Machine-learning estimates, not calculations

{"formula": "Al2O3", "sg": "R-3c", "case": "P migration by the vacancy mechanism, corundum, on O's site, paired with a vacancy of O, charge -1", "xc": "estimated HSE06", "energy barrier for diffusion (excluding formation) [eV]": 4.89}
{"formula": "HfO2", "sg": "Pca21", "case": "vanadium migration by the interstitial mechanism, polar orthorhombic, charge 0", "xc": "estimated r²SCAN", "migration barrier [eV]": 2.26}
{"formula": "ZrO2", "case": "interstitial Co atoms with charge 0, monoclinic", "xc": "ML-predicted HSE06", "hopping barrier for long-range diffusion [eV]": 2.04}
{"formula": "TiO2", "sg": "P42/mnm", "case": "As interstitial carrying total charge -1, rutile", "xc": "surrogate r2SCAN", "kinetic barrier to long-range diffusion [eV]": 0.92}
{"formula": "BN", "sg": "P63/mmc", "case": "vacancy-assisted Se on N sites (with V_N) carrying total charge +2, hexagonal", "xc": "ML-r2SCAN", "migration energy [eV]": 5.5}
{"formula": "GaSb", "sg": "F-43m", "case": "Zr(Ga) diffusing via V(Ga) in the 0 charge state, zinc-blende", "xc": "ML-estimated r2SCAN", "migration barrier [eV]": 1.75}
{"formula": "fluorite CaF2", "case": "Cu_Ca with a neighbouring V_Ca with charge -3", "xc": "estimated HSE06", "migration barrier [eV]": 1.64}
{"formula": "MgO", "case": "Cr on interstitial sites carrying total charge 0, rock-salt", "xc": "ML-estimated HSE06", "migration enthalpy [eV]": 0.42}